# Neural-network predictions for known or invented materials (not first-principles results)

When a vacancy on the Zn sublattice in tetragonal Be1 Cd1 Ge1 S4 Zn1 (#82) is calculated with ML-DD-RSH-CAM (remark: further charges may be stable), the transition level above valence band (0/-1) is 0.47 eV.

When substitutional H on the Se site in orthorhombic Cu2 Mg1 S2 Se2 Si1 (#42) (under the most favorable growth conditions for the defect) is calculated with ML-r²SCAN with HSE06 band edges (remark: further charges may be stable), the formation energy with Fermi level in mid gap is 1.85 eV.

When GeSnSe4 (C2/m) is calculated with ML-HSE06, the electronic permittivity is 9.0.

When cubic Mg1 Se4 Zn3 (#215) is calculated with ML-r²SCAN, the hole mass is 0.82 m_e.

When Sn on As's site in As2S3 (P-1) is calculated with ML-HSE06 (remark: further charges may be stable), the transition level above valence band (0/-1) is 0.87 eV.

When monoclinic Pb1 Sc2 Te4 (#12) is calculated with ML-r²SCAN, the hole mass is 0.34 m_e.

We ran ML-r²SCAN with HSE06's shift on amorphous Si30Ge40Te30 (remark: a learned potential made the glass; this method failed a lab check) and found that its predicted Tauc gap is 0.60 eV.

We ran ML-r²SCAN+rVV10 with HSE06 band edges on Ti₅Se₄ (110) [I4/m] on Si (100) [Fd-3m] (remark: this method failed a lab check) and found that its electron barrier is 0.70 eV.